amorphous Ta63Zr37 oxide by ML-r2SCAN with HSE06's shift (remark: a learned potential made the glass; this method failed a lab check) => estimated Tauc optical gap 4.7 eV
Nb2O5-doped Al2O3 glass (8 mol% Nb2O5) by ML-r2SCAN with HSE06's shift (remark: a learned potential made the glass; this method failed a lab check) => estimated Tauc optical gap 4.5 eV
GeO2-WO3-HfO2-La2O3 glass (35.1 mol% WO3, 23.7 mol% HfO2 and 3.1 mol% La2O3, balance GeO2) by ML-r2SCAN with HSE06's shift (remark: a learned potential made the glass; this method failed a lab check) => estimated Tauc optical gap 4.4 eV
Te55Se25Ga11Si9 glass by ML-r2SCAN with HSE06's shift (remark: a learned potential made the glass; this method failed a lab check) => estimated Tauc optical gap 0.8 eV
Te62Si33As5 glass by ML-r2SCAN with HSE06's shift (remark: a learned potential made the glass; this method failed a lab check) => estimated Tauc optical gap 1.2 eV
Te54Ge39Sn7 glass by ML-r2SCAN with HSE06's shift (remark: a learned potential made the glass; this method failed a lab check) => estimated Tauc optical gap 0.3 eV
Bi0.85Ca0.15O1.28N0.1 glass by ML-r2SCAN with HSE06's shift (remark: a learned potential made the glass; this method failed a lab check) => estimated Tauc optical gap 2.8 eV
amorphous Ti79Ni21 oxide by ML-r2SCAN with HSE06's shift (remark: a learned potential made the glass; this method failed a lab check) => estimated Tauc optical gap 3.9 eV
As70Se27Ga3 glass by ML-r2SCAN with HSE06's shift (remark: a learned potential made the glass; this method failed a lab check) => estimated Tauc optical gap 1.0 eV
amorphous Hf85Te15 oxide by ML-r2SCAN with HSE06's shift (remark: a learned potential made the glass; this method failed a lab check) => estimated Tauc optical gap 4.4 eV
amorphous La67Si33 oxide by ML-r2SCAN with HSE06's shift (remark: a learned potential made the glass; this method failed a lab check) => estimated Tauc optical gap 5.7 eV
Ta2O5-ZrO2-Sc2O3 glass (36.1 mol% ZrO2 and 10.7 mol% Sc2O3, balance Ta2O5) by ML-r2SCAN with HSE06's shift (remark: a learned potential made the glass; this method failed a lab check) => estimated Tauc optical gap 4.8 eV